Estimates, from a fitted model

Table. ML-estimated high-frequency dielectric constant.
indium mercury iodide (In2HgI8) = 4.93
ZnHN = 3.55
pyrochlore yttrium zirconate = 4.20
In3Sb3S11Ir = 9.1
silicon monosulfide (SiS) = 6.7
potassium gallium sulfide (K2Ga4S7) = 4.33
chromium gallium cobalt sulfide (Cr2Ga4CoS10) = 6.9
KZn6V7O24 = 3.94
barium sodium sulfide (BaNa6S4) = 3.61
strontium holmium bromide (Sr2Ho3Br13) = 3.61
KAsP2S6 = 4.97
Pr2Be2SiO7 = 3.43
Al0.64In0.13Ga0.23N0.5Sb0.5 = 9.5
aluminum gallium nitride (Al0.93Ga0.07N) = 4.21
AlS = 5.9
lithium copper fluoride (LiCuF3) = 2.44
Cu2ZnSnS0.67Se3.33 = 8.7
calcium bromide (CaBr3) = 3.29
Sr2Pb(IO)2 = 4.58
technetium tetrafluoride (TcF4) = 2.78
zinc hafnium oxide (Zn7HfO12) = 3.85
GaBi3SeO9 = 4.76
germanium carbide (GeC) = 7.3
Co2Sb2Te5 = 28.5
BiSbSeCl6 = 4.88
iodine monofluoride (IF) = 4.41
barium tantalum rhodium oxide (Ba2TaRhO6) = 5.4
LaMn0.96Co0.04AsO = 8.2
Sr2Ca(BrO)2 = 3.34
Al2CoTe4 = 8.1
RbCrBr3Cl = 3.36
PtSe = 12.1